compound  symmetry  system  method  remark  result
amorphous C0.52Si0.41H0.07 (ρ = 2.234 g/cm³)  -  -  ML-r2SCAN+rVV10  a learned potential made the glass  Young's modulus 180 GPa
Li2CuPO4  P-6  -  ML-HSE06, on the structure from r2SCANh  -  electronic permittivity in HSE06 2.76
amorphous Mg0.81Si0.19OxNy (N/(N+O) = 0.28)  -  -  ML-r2SCAN+rVV10  a learned potential made the glass  formation energy -2.34 eV/atom
pseudobrookite-type Sc2TiO5  -  -  ML-r²SCAN  -  static dielectric constant 20.1
TlCuHfSe3  P21/m, No. 11  (001)-oriented surface  ML-RPBE  -  adsorption energy of N by RPBE 2.11 eV
Au(111) coating on rock salt-structured ScN(001)  -  -  ML-r2SCAN+rVV10  this method failed a lab check  work of separation 1.34 J/m²
Cu2SnSe2S  Ama2, No. 40  -  ML-r²SCAN  -  estimated band gap 0.00 eV
MgMnHf2O6  R3, No. 146  300 K  ML-r2SCAN+U  -  isotopically pure lattice thermal conductivity 7.3 W/(m K)
In8As7N  F-43m, No. 216  paired As-on-In and In-on-As antisites, charge: 0  ML-r²SCAN  -  energy to exchange two nearby atoms 2.10 eV
Ca2Cr2TcO8  Cmcm, No. 63  -  ML-r2SCAN+U  -  hole mass 5.3 m_e
Ni(111) coating on wurtzite-structured BeO(11−20)  -  -  ML-r2SCAN+rVV10 with HSE06 band edges  -  electron barrier 5.23 eV
Li2InGaTe4  I-4, No. 82  K on the Te site  ML-r2SCAN+rVV10 with HSE06 band edges  further charges may be stable  transition level above valence band (0/-1) 1.35 eV
Tc2CuIn  P4/mmm, No. 123  (101)-oriented surface  ML-r²SCAN  -  surface energy 1.75 J/m²
Y4IrIn3  P4/mmm, No. 123  -  ML-r²SCAN  -  formation energy -0.68 eV per atom
MgSnSiO5  P21/c, No. 14  -  ML-r2SCAN+rVV10  -  estimated band gap 3.74 eV
Tl2Sn5S6  P21/c  -  ML-r²SCAN  -  electron effective mass 0.46 electron masses